Ag<sub>2</sub>Cd<sub>3</sub>Cl<sub>8</sub> [C2/m, monoclinic] | ML-r2SCAN+rVV10 | elastic shear modulus 8.0 GPa
lithium niobate-structured LiTaO<sub>3</sub>(10−10)–Al(111) interface | ML-r2SCAN+rVV10 (remark: this method failed a lab check) | ideal work of separation 1.04 J/m²
ThPbO3 [P63cm], O vacancy | ML-HSE06 hybrid DFT (remark: further charges may be stable) | (+1/0) CTL above the VBM 2.72 eV
FeMg2PoTe2 [P3m1], (11-20) surface | ML-r2SCAN+rVV10 | ionization energy 4.90 eV
MgGa<sub>2</sub>GeN<sub>4</sub> [Pc, monoclinic] | ML-r2SCAN meta-GGA | isotopically pure average lattice thermal conductivity at 300 K (r2SCAN, BTE) 93 W m-1 K-1
Rb<sub>2</sub>BeGeTe<sub>4</sub> [C2/c, monoclinic], (001) surface plane | ML-r2SCAN+rVV10 | surface energy σ 0.26 J/m²
warwickite MgScO(BO<sub>3</sub>) | ML-r2SCAN meta-GGA | isotopically pure average lattice thermal conductivity at 300 K (r2SCAN, BTE) 6.2 W m-1 K-1
ZrO<sub>2</sub> with a Ti<sub>3</sub>Be overlayer, with 4.5 O/nm² at the interface | ML-r2SCAN meta-GGA (remark: a learned potential made the glass; this method failed a lab check) | effective workfunction Φ<sub>eff</sub> 3.66 eV
K<sub>2</sub>Cu<sub>2</sub>TeO<sub>6</sub> [C2/m, monoclinic] | ML-r2SCAN meta-GGA (remark: without LO-TO splitting) | highest phonon wavenumber at q = 0 (without LO–TO splitting) 651 cm⁻¹
amorphous lead zirconium oxide (Zr/(Pb+Zr) = 0.39) | ML-r2SCAN+rVV10 (remark: a learned potential made the glass) | energy of formation -2.37 eV per atom
Sc<sub>5</sub>Si<sub>3</sub>/Si(110) contact | ML-r2SCAN meta-GGA | interfacial energy γ 0.71 J/m²
amorphous Hf88Al12 oxide | ML-r2SCAN+rVV10 (remark: a learned potential made the glass) | modulus of elasticity in tension 153 GPa